{"formula": "Pt8K2Ge", "sg": "Amm2, no. 38", "xc": "ML-r²SCAN", "density of electronic states at ε_F [per eV per atom]": 0.549}
{"formula": "Au4Ir4Ba3", "sg": "Cmmm, no. 65", "xc": "ML-r²SCAN", "density of electronic states at ε_F [per eV per atom]": 0.433}
{"formula": "CaTaAl2In2Fe3Cu", "sg": "Pmma", "xc": "ML-r²SCAN", "density of electronic states at ε_F [per eV per atom]": 0.441}
{"formula": "AgPd2W5", "sg": "Pbam, no. 55", "xc": "ML-r²SCAN", "density of electronic states at ε_F [per eV per atom]": 0.473}
{"formula": "YCaGe3", "sg": "Cmcm, no. 63", "xc": "ML-r²SCAN", "density of electronic states at ε_F [per eV per atom]": 0.400}
{"formula": "AlCd5Sc6", "sg": "Cmmm, no. 65", "xc": "ML-r²SCAN", "density of electronic states at ε_F [per eV per atom]": 0.73}
{"formula": "Co6Mn5Cr", "sg": "Immm, no. 71", "xc": "ML-r²SCAN", "density of electronic states at ε_F [per eV per atom]": 0.575}
{"formula": "Ga4Ni4La3", "sg": "I-43m, no. 217", "xc": "ML-r²SCAN", "density of electronic states at ε_F [per eV per atom]": 0.557}
{"formula": "Ba2NpAs6Pd2", "sg": "R-3m, no. 166", "xc": "ML-r²SCAN", "density of electronic states at ε_F [per eV per atom]": 0.298}
{"formula": "Al7Co2Ni4", "sg": "C2/m, no. 12", "xc": "ML-r²SCAN", "density of electronic states at ε_F [per eV per atom]": 0.331}
{"formula": "YGa8Cu8Ag3", "sg": "R3m", "xc": "ML-r²SCAN", "density of electronic states at ε_F [per eV per atom]": 0.284}
{"formula": "Pt2Pd2ZrSr3Ba", "sg": "Pmm2, no. 25", "xc": "ML-r²SCAN", "density of electronic states at ε_F [per eV per atom]": 0.512}
{"formula": "Ca3AlMg3Sn2", "sg": "P-62m", "xc": "ML-r²SCAN", "density of electronic states at ε_F [per eV per atom]": 0.350}
{"formula": "Co2Ir9Zn", "sg": "P4/mmm, no. 123", "xc": "ML-r²SCAN", "density of electronic states at ε_F [per eV per atom]": 0.88}
{"formula": "Ac3La2Ag5Bi10", "sg": "F-43m", "xc": "ML-r2SCAN+rVV10", "density of electronic states at ε_F [per eV per atom]": 0.312}
{"formula": "SrCaAuCu", "sg": "Amm2", "xc": "ML-r²SCAN", "density of electronic states at ε_F [per eV per atom]": 0.572}
{"formula": "CuLi5", "sg": "Cmmm, no. 65", "xc": "ML-r²SCAN", "density of electronic states at ε_F [per eV per atom]": 0.405}
{"formula": "Fe2TiInSb2", "sg": "Pm, no. 6", "xc": "ML-r²SCAN", "density of electronic states at ε_F [per eV per atom]": 0.377}
{"formula": "Ta3C2S2", "sg": "R-3m, no. 166", "xc": "ML-r²SCAN", "density of electronic states at ε_F [per eV per atom]": 0.258}
{"formula": "Bi3Ca2Ba3", "sg": "Cmcm, no. 63", "xc": "ML-r2SCAN+rVV10", "density of electronic states at ε_F [per eV per atom]": 0.106}
{"formula": "Ni2Sc2Si", "sg": "Cmmm, no. 65", "xc": "ML-r²SCAN", "density of electronic states at ε_F [per eV per atom]": 0.609}
{"formula": "Mg3Mn12Zn", "sg": "P-3m1", "xc": "ML-r²SCAN", "density of electronic states at ε_F [per eV per atom]": 0.616}
{"formula": "Ru2Sc6Sb", "sg": "P4/mmm, no. 123", "xc": "ML-r²SCAN", "density of electronic states at ε_F [per eV per atom]": 0.686}
{"formula": "AuMnAgTi", "sg": "P4mm, no. 99", "xc": "ML-r²SCAN", "density of electronic states at ε_F [per eV per atom]": 0.589}